Machine-learning estimates (not simulated directly).

We ran ML-r2SCAN meta-GGA on Ba5NiPd4C3S7 (space group P21) and found that its Debye temperature is 253 K.
When LiCrHfS4 (space group Imma) is calculated with ML-r2SCAN meta-GGA, the Debye temperature is 320 K.
When Li16ScAl6Si6Pb6 (space group I4/mmm) is calculated with ML-r2SCAN meta-GGA, the Debye temperature is 350 K.
We ran ML-r2SCAN meta-GGA on K2NbO2F3 (space group Pnma) and found that its Debye temperature is 341 K.
We ran ML-r²SCAN+rVV10 on Th3PN6 (space group Cmc21) and found that its Debye temperature is 362 K.
We ran ML-r²SCAN+U on NiNb2Te2O10 (space group P-1) and found that its Debye temperature is 431 K.
When Ba3Cu2 (space group Cmmm) is calculated with ML-r2SCAN meta-GGA, the Debye temperature is 130 K.
When Na2Mo3S4 (space group P-1) is calculated with ML-r2SCAN meta-GGA, the Debye temperature is 322 K.